## orthorhombic Al5Ag5Ho2 (No. 47), Vac_Al (q = 0) defect, Al-rich
ML-r²SCAN results
defect formation energy: 1.43 eV

## orthorhombic CrHfP (No. 62), Vac_Cr (q = 0) defect, Cr-rich
ML-r²SCAN results
defect formation energy: 1.06 eV